{"compound": "a-As–Sb–Te–Se (25 at.% As, 27 at.% Sb, 29 at.% Te and 19 at.% Se)", "method": "ML-r²SCAN with HSE06's shift", "remark": "a learned potential made the glass; this method failed a lab check", "predicted E_Tauc [eV]": 0.79}
{"compound": "amorphous hafnium zirconium silicon oxide (Hf0.53Zr0.37Si0.1O2)", "method": "ML-r²SCAN with HSE06's shift", "remark": "a learned potential made the glass; this method failed a lab check", "predicted E_Tauc [eV]": 5.31}
{"compound": "a-AlHfTiOx (Al:Hf:Ti = 55:32:13)", "method": "ML-r²SCAN with HSE06's shift", "remark": "a learned potential made the glass; this method failed a lab check", "predicted E_Tauc [eV]": 4.33}
{"compound": "amorphous Ti32As9Sb6Se53", "method": "ML-r²SCAN with HSE06's shift", "remark": "a learned potential made the glass; this method failed a lab check", "predicted E_Tauc [eV]": 1.68}
{"compound": "amorphous Ge41In42Te17", "method": "ML-r²SCAN with HSE06's shift", "remark": "a learned potential made the glass; this method failed a lab check", "predicted E_Tauc [eV]": 0.27}
{"compound": "a-Ag–La–Se (14 at.% Ag, 12 at.% La and 74 at.% Se)", "method": "ML-r²SCAN with HSE06's shift", "remark": "a learned potential made the glass; this method failed a lab check", "predicted E_Tauc [eV]": 1.09}
{"compound": "a-HfNbSiAlOx (Hf:Nb:Si:Al = 49:24:15:12)", "method": "ML-r²SCAN with HSE06's shift", "remark": "a learned potential made the glass; this method failed a lab check", "predicted E_Tauc [eV]": 4.47}
{"compound": "amorphous Ge26Sb9Te52S13", "method": "ML-r²SCAN with HSE06's shift", "remark": "a learned potential made the glass; this method failed a lab check", "predicted E_Tauc [eV]": 0.66}